formula  space group  system  functional  remark  result
AgInSe5Zn3  P1, no. 1  substitutional Fe on the Zn site  ML-DD-RSH-CAM  further charges may be stable  donor level (+/0) above E_v 0.7 eV
Li2V2As6O18·14H2O  P1, no. 1  -  ML-r2SCAN+U  -  G 18 GPa
F4GeMn  C2/c, no. 15  -  ML-r2SCAN+U  -  K_0 34 GPa
Co2GaSn  P4/mmm  (110) surface  ML-RPBE  -  H adsorption energy (RPBE) -0.2 eV
tin disulfide  P-3m1, no. 164  substitutional Fe on the Sn site, in the growth that favours it most  ML-r2SCAN+rVV10 with HSE06 band edges  further charges may be stable  formation energy with the Fermi level at midgap 1.1 eV
Fe2O7Si2(111) slab  C2/m, no. 12  from the bulk band edges  ML-DFT-r2SCAN  -  valence band maximum below the vacuum level 7.7 eV
film of CuAl(11-2) [C2/m] on Sr2Nb2O7(010) [Cmc21]  -  -  ML-r2SCAN+rVV10 with HSE06 band edges  this method failed a lab check  n-type barrier height 0.0 eV
MgYZn3  Cmcm, no. 63  -  ML-DFT-r2SCAN  -  K_0 67 GPa
Ca3LiO6Sb(11-23) slab  R-3c, no. 167  from the bulk band edges  ML-DFT-r2SCAN  -  valence band maximum below the vacuum level 5.5 eV
RaNb8Kr2ClF45  Immm  -  ML-r2SCAN+rVV10  -  K_0 16 GPa
Ba3Pd2Al9  Immm  -  ML-DFT-r2SCAN  -  predicted bandgap energy 0.0 eV
Ga2La3Sc  Ibam, no. 72  -  ML-DFT-r2SCAN  -  G 22 GPa
KSSbSe  P1, no. 1  -  ML-r2SCAN+rVV10  -  hole effective mass m_h* 1.1 m₀
1L PtS2/Hf(0001)  -  -  ML-r2SCAN+rVV10 with HSE06 band edges  this method failed a lab check  n-type barrier height 1.8 eV
MgO5TiZr  C2/c, no. 15  -  ML-DFT-r2SCAN  -  hole effective mass m_h* 2.4 m₀
AlCa3Mg2  P4/mmm, no. 123  -  ML-DFT-r2SCAN  -  plasma frequency 4.9 eV
AuGa/amorphous Al2O3 stack  -  -  ML-DFT-r2SCAN  a learned potential made the glass; this method failed a lab check  Φ_m,eff 4.2 eV
Mg2GeSiN4  I-42m  -  ML-DFT-r2SCAN  without LO-TO splitting  top zone-centre optical mode 838 cm^-1
amorphous Ta0.88Hf0.08Si0.04O2.44  -  -  ML-DFT-r2SCAN  a learned potential made the glass  static dielectric constant ε_0 18
MnN2Sc  Pmmn, no. 59  -  ML-DFT-r2SCAN  without LO-TO splitting  top zone-centre optical mode 638 cm^-1
CrPd5Co4  P4/mmm  -  ML-DFT-r2SCAN  -  G 75 GPa
BaTiO3(110) [P4mm]/CdAl2O4(110) [Fd-3m] interface, fit 2  -  -  ML-r2SCAN+rVV10  this method failed a lab check  ideal work of separation (W_sep) 2.5 J m-2
B2MoTh  Pnma, no. 62  interchange of one Th atom and one Mo atom, charge: 0  ML-DFT-r2SCAN  -  formation energy of a pair of neighbouring anti-site defects 3.8 eV
Sb4Se5TaTe3Zr  C2/m, no. 12  -  ML-DFT-HSE06  -  predicted bandgap energy 0.0 eV